Rough figures, taken from calculations and perturbed at random.

Q: What is the approximate r2SCAN (VASP, relaxed) segregation energy relative to the bulk for Sb for Si in the film (site 5, with 6 Ti and 2 Si as neighbours) at a contact of amorphous Ti0.50Si0.50 on Si, sample 23? A: about -0.2 eV.
Checked the approximate HSE06 (VASP, unrelaxed, k points: 2) segregation energy relative to the bulk for Al replacing Ge in layer 1 at an amorphous Ti<sub>0.50</sub>(Si,Ge)0.50 contact to Si<sub>0.5</sub>Ge<sub>0.5</sub> (sample 9, site 4, nearest neighbours: 3 Ti, 2 Ge, 1 Si) and got about -0.47 eV.
What does approximate r2SCAN (VASP, relaxed) give for the segregation energy relative to the bulk of S in a void of the film (site 3, with 3 Ti, 3 Ge and 2 Si as neighbours) at a contact of amorphous Ti0.50(Si,Ge)0.50 on Si0.5Ge0.5, sample 5? about -3.10 eV.
Density functional theory with approximate r2SCAN (VASP, relaxed) puts the segregation energy relative to the bulk for substitutional In on Si site 2 of plane 3, with 4 Si nearest neighbors, in sample 10 of an amorphous Ti<sub>0.50</sub>Si<sub>0.50</sub> contact to Si at about -1.1 eV.
As for the As-on-Ge substitutional defect in the amorphous Ti<sub>0.62</sub>(Si,Ge)0.38 overlayer on Si<sub>0.5</sub>Ge<sub>0.5</sub> (contact sample 1, site 7, neighbouring atoms: 8 Ti and 1 Si), the segregation energy relative to the bulk with approximate r2SCAN (VASP, relaxed) comes out at -1.29 eV.
Within approximate r2SCAN (VASP, unrelaxed), the segregation energy relative to the bulk for substitutional Se on Si site 1 of plane 1, with 4 Si nearest neighbors, in sample 2 of an amorphous Ti<sub>0.33</sub>Si<sub>0.67</sub> contact to Si comes to about -1.28 eV.
In this work, the segregation energy relative to the bulk for In for Si in plane 4 (site 6, with 4 Si as neighbours) at a contact of amorphous Ti0.50Si0.50 on Si, wide sample 8 at the approximate HSE06 (VASP, unrelaxed) level is about -0.91 eV.
Within approximate HSE06+SOC, the segregation energy relative to the bulk for P for Si in plane 1 (site 3, with 2 Ti, 1 Ge and 2 Si as neighbours) at a contact of amorphous Ti0.62(Si,Ge)0.38 on Si0.5Ge0.5, sample 1 comes to -1.24 eV.
Applied to substitutional In on Si site 1 of plane 2, with 4 Si nearest neighbors, in sample 3 of an amorphous Ti<sub>0.33</sub>Si<sub>0.67</sub> contact to Si, approximate r2SCAN (VASP, relaxed) gives the segregation energy relative to the bulk as -0.50 eV.
In approximate r2SCAN (VASP, relaxed, force limit: 0.01), the segregation energy relative to the bulk associated with Ga for Si in the film (site 1, with 4 Ti and 3 Si as neighbours) at a contact of amorphous Ti0.50Si0.50 on Si, sample 3 is -1.13 eV.
Approximate r2SCAN (VASP, relaxed, spin orbit: False) | substitutional Sb on Si site 8 (8 Ti and 1 Si neighbors) in the film of the amorphous Ti<sub>0.62</sub>Si<sub>0.38</sub>/Si contact (sample 2) | segregation energy relative to the bulk | -0.4 eV
Note that the approximate r2SCAN (Ansatz, on VASP's structure, cells: 2) segregation energy relative to the bulk for S for Si in the film (site 2, with 5 Ti and 3 Si as neighbours) at a contact of amorphous Ti0.50Si0.50 on Si, sample 1 is about -1.6 eV.
For reference, the approximate r2SCAN (VASP, relaxed) segregation energy relative to the bulk for substitutional B on Si site 11 (7 Ti and 2 Si neighbors) in the film of the amorphous Ti<sub>0.50</sub>Si<sub>0.50</sub>/Si contact (sample 7) is about -0.16 eV.
